Machine-learning estimates, not calculations

| compound | theory | remark | work of separation [J/m²] |
|---|---|---|---|
| PdCu3(110)/vanadium monoboride (010) | ML-predicted r2SCAN+rVV10 | - | 3.97 |
| I4/mcm CoSn2(101) on P63/mmc MoS2(0001) | ML-predicted r2SCAN+rVV10 | this method failed a lab check: work of separation | 0.35 |